Task: estimate the ML-DFT-HSE06 result for BeAl3GeAs5 (P2).
Answer: predicted bandgap energy 1.58 eV

Q: What does ML-DFT-HSE06 give for Na₃CS₃Br (R-3c)?
A: The predicted bandgap energy is 3.80 eV.

Task: estimate the ML-DFT-HSE06 result for Al₂Sn(BO₃)₂F₂ (I4₁/amd).
Answer: predicted bandgap energy 5.42 eV

Q: What does ML-DD-RSH-CAM with spin-orbit coupling give for Y₄As₂Se₃ (P-3m1)?
A: The predicted bandgap energy is 1.25 eV.

Q: What does ML-DFT-HSE06 give for Ba₃NaPbIF₈ (P-1)?
A: The predicted bandgap energy is 4.99 eV.

Q: What does ML-DFT-HSE06 give for MnGa7(BF4)8 (P1)?
A: The predicted bandgap energy is 2.32 eV.

Task: estimate the ML-DD-r²SCANH with spin-orbit coupling result for Na₃Ag₃W₂O₆F₆ (R-3).
Answer: predicted bandgap energy 5.31 eV

Task: estimate the ML-DFT-HSE06 result for C₁₄H₁₂CdN₈S₂ (P-1).
Answer: predicted bandgap energy 3.48 eV

Q: What does ML-DFT-HSE06 give for YSn2NpV8O28 (P21/c)?
A: The predicted bandgap energy is 2.85 eV.

Q: What does ML-DFT-HSE06 give for Sr3ZrSe5 (P-1)?
A: The predicted bandgap energy is 1.81 eV.

Q: What does ML-DFT-HSE06 give for Ta₂Pd₃Se₈ (Pbam)?
A: The predicted bandgap energy is 1.15 eV.

Q: What does ML-DFT-HSE06 give for Cu₄HgF₁₂ (Immm)?
A: The predicted bandgap energy is 0.00 eV.

Task: estimate the ML-DFT-HSE06 result for Ni₃Pd₂Al₂ (P2₁/c).
Answer: predicted bandgap energy 0.00 eV

Task: estimate the ML-DFT-HSE06 result for C₇H₅BaNO₅ (P2₁/c).
Answer: predicted bandgap energy 4.41 eV

Task: estimate the ML-G0W0 with spin-orbit coupling result for C9H13NOS2 (P-1).
Answer: predicted bandgap energy 4.89 eV

Q: What does ML-DD-RSH-CAM with spin-orbit coupling give for LiAl₂ScW₂N₆ (Cmc2₁)?
A: The predicted bandgap energy is 1.34 eV.

Task: estimate the ML-DFT-HSE06 result for Rb₂NaMoF₆ (Fm-3m).
Answer: predicted bandgap energy 4.33 eV

Q: What does ML-DFT-HSE06 give for ZrRe₆Sb₁₄ (Cmcm)?
A: The predicted bandgap energy is 0.28 eV.

Task: estimate the ML-DFT-HSE06 result for Pt₃S₄ (Fd-3m).
Answer: predicted bandgap energy 0.00 eV

Task: estimate the ML-DFT-HSE06 result for Y₄O₄(VO₄)F (P-1).
Answer: predicted bandgap energy 4.64 eV

Q: What does ML-DFT-HSE06 give for Ta7O16(BO3) (Pm)?
A: The predicted bandgap energy is 3.96 eV.

Task: estimate the ML-HSE06+D3 result for Na6Pu2NpAg3Se9 (Pnma).
Answer: predicted bandgap energy 1.60 eV

Task: estimate the ML-DFT-HSE06 result for RbMgNiF6 (Imma).
Answer: predicted bandgap energy 3.11 eV

Q: What does ML-DFT-HSE06 give for NiNb2Te6 (C2/m)?
A: The predicted bandgap energy is 0.00 eV.

Q: What does ML-DFT-HSE06 give for Ga(OH)F₂ (I4₁/amd)?
A: The predicted bandgap energy is 6.20 eV.

Task: estimate the ML-DFT-HSE06 result for SrMgZn₂Ge₂ (P-3m1).
Answer: predicted bandgap energy 0.00 eV

Q: What does ML-DFT-HSE06 give for AcLa₂Nb₃Al₂O₁₅ (P-4)?
A: The predicted bandgap energy is 4.51 eV.

Q: What does ML-DFT-HSE06 give for Sb₅TeRu₇RhW₂ (Pm)?
A: The predicted bandgap energy is 0.00 eV.

Q: What does ML-HSEsol give for Hg₂₇PSe₂₆ (F-43m)?
A: The predicted bandgap energy is 0.00 eV.

Task: estimate the ML-DFT-HSE06 result for CaHfGa₂S₆ (R3).
Answer: predicted bandgap energy 2.55 eV

Q: What does ML-DD-r²SCANH with spin-orbit coupling give for C₂₀H₂₂CuN₄O₈ (P-1)?
A: The predicted bandgap energy is 4.96 eV.

Q: What does ML-DFT-HSE06 give for TiVSbO₆ (P-1)?
A: The predicted bandgap energy is 2.73 eV.